Estimated by a model fitted to DFT

With surrogate HSE, we obtain for Ca on Hf's site next to Ti on Hf's site in HfO2 (Pca21) (remark: shallow levels aren't counted) a (+1/0) CTL above the VBM of 0.53 eV.
Calculations on Ti interstitial migration in diamond-cubic carbon (+2 charge state) with estimated HSE yield a migration barrier of 2.33 eV.
Calculations on the (B_C–In_C) defect complex in 4H-carborundum with estimated HSE yield an association energy (E_F at midgap, isolated defects minus complex) of 0.54 eV.
With ML-predicted HSE, we obtain for the (C_B–Mn_B) defect complex in hexagonal boron nitride an association energy (E_F at the CBM, isolated defects minus complex) of 0.8 eV.
Calculations on the (Liᵢ–Naᵢ) defect complex in w-aluminium nitride with ML-estimated HSE yield an association energy (neutral pair from neutral constituents, isolated defects minus complex) of 1.53 eV.
With ML-predicted HSE, we obtain for the (Be_Ti–Va_O) defect complex in rutile (titania) an association energy (Be_Ti′′ + Va_O•• -> (Be_Ti-Va_O)×, isolated defects minus complex) of 0.62 eV.
Calculations on the (Ag_Zr–Cuᵢ) defect complex in HfZrO₄ (hafnium zirconate) (Pc) (atomically ordered alloy) with estimated HSE yield an association energy (Ag_Zr′ + Cuᵢ•• -> (Ag_Zr-Cuᵢ)•, isolated defects minus complex) of 1.04 eV.
Calculations on Co interstitial migration in wurtzite gallium(III) nitride (+3 charge state) with ML-predicted r²SCAN yield a migration barrier of 1.87 eV.
With ML-estimated HSE, we obtain for the (Mn_Zr–Fᵢ) defect complex in monoclinic zirconium oxide (remark: shallow levels aren't counted) a (0/-1) CTL above the VBM of 1.6 eV.
Calculations on the (B_Si–Crᵢ) defect complex in quartz (silicon dioxide) (P3₂21) with ML-HSE yield an association energy (E_F at the VBM, isolated defects minus complex) of 1.61 eV.
With ML-predicted HSE, we obtain for the (N_O–Na_In) defect complex in bixbyite indium sesquioxide (Ia3̄) an association energy (neutral pair from neutral constituents, isolated defects minus complex) of 3.53 eV.
Calculations on Ar interstitial migration in β-gallia (+2 charge state) with estimated r²SCAN yield a migration barrier of 0.86 eV.
Calculations on the (Ag_Si–Cuᵢ) defect complex in elemental silicon-I with ML-estimated HSE (remark: shallow levels aren't counted) yield a (0/-1) CTL above the VBM of 0.75 eV.
Calculations on the (Nb_Zn–P_O) defect complex in InGaZnO₄ (indium gallium zinc oxide) (P2/m) (atomically ordered alloy) with surrogate HSE yield an association energy (Nb_Zn••• + P_O••••• -> (Nb_Zn-P_O)••••••••, isolated defects minus complex) of -2.87 eV.
With surrogate HSE, we obtain for the (B_Si–In_Si) defect complex in zinc-blende SiGe (atomically ordered alloy) an association energy (B_Si′ + In_Si′ -> (B_Si-In_Si)′′, isolated defects minus complex) of -0.18 eV.
Calculations on Be on In's site next to C on P's site in zinc-blende InP (F-43m) with ML-estimated HSE yield an association energy (Be_In′ + C_P′ + h⁺ -> (Be_In-C_P)′, isolated defects minus complex) of -0.35 eV.